Properties predicted by machine learning for materials that may not exist:

We ran ML-r2SCAN+rVV10 on a film of tetragonal WSi₂(001) on rhombohedral B(011̄2) (remark: this method failed a lab check) and found that its work of separation is 3.53 J/m².

When a (101̄0) slab of Zn₄InCoO₇ (P6₃/mmc, hexagonal) is calculated with ML-r2SCAN, the γ_surf is 1.21 J/m².

We ran ML-r2SCAN with HSE06 band edges on a film of Zn on 6H-SiC(0001) (remark: this method failed a lab check) and found that its n-type barrier height is 1.17 eV.

When Li on Cd's site in CdCN2 (R-3m) is calculated with ML-DD-RSH-CAM (remark: further charges may be stable), the E(−/0) - E_VBM is 0.51 eV.

We ran ML-r2SCAN on amorphous Si59Ta26Al15 oxide (remark: a learned potential made the glass) and found that its predicted gap with tail states is 3.82 eV.

We ran ML-r2SCAN on amorphous Si58Ta37Ir5 oxynitride with 22% N (remark: a learned potential made the glass) and found that its predicted gap with tail states is 2.54 eV.

When In0.4375Ga0.5625As0.1875P0.8125/GaP on GaAs(001) is calculated with ML-HSE06+SOC (remark: this method failed a lab check), the valence-band edge of In₀.₄₃₇₅Ga₀.₅₆₂₅As₀.₁₈₇₅P₀.₈₁₂₅ above that of GaP is -0.06 eV.

When Pd(001) on top of TeO₂(101) is calculated with ML-r2SCAN+rVV10 with HSE06 band edges, the n-type barrier height is 1.94 eV.

We ran ML-r2SCAN on a (001) slab of Ba₄Au₃In (Pmm2, orthorhombic) and found that its γ_surf is 0.31 J/m².

When Re(0001) on top of NaTaO₃(120) is calculated with ML-r2SCAN+rVV10 with HSE06 band edges, the n-type barrier height is 0.34 eV.

We ran ML-HSE06 on TiRh₂Zn (P4/mmm, tetragonal) and found that its predicted electronic band gap is 0.00 eV.

We ran ML-r2SCAN on Al as a dilute alloying solute in elemental rhodium and found that its heat of solution ΔH_sol from the pure element is -2.01 eV.